| Formula | Space group | Method | Estimated E_gap [eV] |
|---|---|---|---|
| NaLiCeS3 | P2_1/m | ML-GW (G0W0 from HSE06) | 2.96 |
| Cd2Si5N8 | P-42m | ML-hybrid DFT (HSE06) | 3.44 |
| Cs14Ce7Sn8MoSe33 | P1 | ML-hybrid DFT (HSE06) | 1.28 |
| Zn2Bi3SbO12 | P312 | ML-HSEsol | 1.24 |
| HgMn(SeCN)4 | I-4 | ML-hybrid DFT (HSE06) | 3.37 |
| Ca2Ag5Zn5 | Pmmm | ML-hybrid DFT (HSE06) | 0.00 |
| MgIn4NiN2F10 | P-1 | ML-hybrid DFT (HSE06) | 2.66 |
| CaYLa2O8 | P2_1 | ML-hybrid DFT (HSE06) | 1.64 |